Rough figures, taken from calculations and perturbed at random

4H-SiC, vacancy-assisted Al on Si sites (with V_Si) in the -1 charge state, unpaired electrons: 2 / approximate HSE06 / migration barrier (within the (0 0 1) plane) 5.2 eV
HfO2 (Pca21), extra O atom between lattice sites and Si occupying one Hf site on neighbouring sites / approximate HSE06 / binding energy (positive if they attract) (between neutral defects) 1.03 eV
α-Al2O3 (R-3c), one La atom in place of a host Al atom with one Y atom in place of a host Al atom as its nearest neighbour / approximate HSE06 / reaction energy gain for La_Al(0) + Y_Al(0) + e⁻ → La_Al–Y_Al(-1) 0.24 eV